Estimated by a model fitted to DFT

{"compound": "P63/mmc Be (0001)/P63/m Nb3Se4 (11-20) interface", "method": "ML-r²SCAN+rVV10", "work of separation [J/m²]": 0.85}
{"compound": "Pm-3m SrMg (110)/Fm-3m Co2FeAl (110) interface", "method": "ML-r²SCAN+rVV10", "work of separation [J/m²]": 2.34}
{"compound": "Fm-3m NdTe (100)/I41md NbAs (001) interface", "method": "ML-r²SCAN+rVV10", "work of separation [J/m²]": 2.17}
{"compound": "Im-3m Mo (110)/Pnma AlO2H (100) interface", "method": "ML-r²SCAN+rVV10", "remark": "this method failed a lab check: work of separation", "work of separation [J/m²]": 0.74}